formula  symmetry  case  functional  ionization potential [eV]
PtGeO$_4$(011)  No. 10  from the bulk band edges  ML-r²SCAN  7.39
Li$_2$Al$_2$VO$_5$(01$\bar{1}$8)  No. 160  from the bulk band edges  ML-r²SCAN+U  2.57
SnPb2Se2S2  Cmcm  (110) surface, from the bulk band edges  ML-r²SCAN+rVV10  5.21
HgSrTe$_2$(001)  No. 115  from the bulk band edges  ML-r²SCAN+rVV10  5.54
BaMgP$_2$O$_7$(001)  No. 2  from the bulk band edges  ML-r²SCAN  6.91
Tc$_2$O$_5$F$_4$(11$\bar{3}$)  No. 14  from the bulk band edges  ML-HSE  10.02
Ca2FeTaO6  Fm-3m  (110) surface, from the bulk band edges  ML-HSE  7.48
Mg$_2$HfSe$_4$(120)  No. 62  from the bulk band edges  ML-r²SCAN+rVV10  6.11
Zn(BF$_4$)$_2$(010)  No. 15  from the bulk band edges  ML-r²SCAN  10.65
Sr$_3$TeO$_6$(21$\bar{1}$)  No. 14  from the bulk band edges  ML-HSE  6.84
CaSnGeO$_5$(100)  No. 15  from the bulk band edges  ML-HSE  8.12
Sr$_6$SeS$_5$(111)  No. 12  from the bulk band edges  ML-r²SCAN  4.85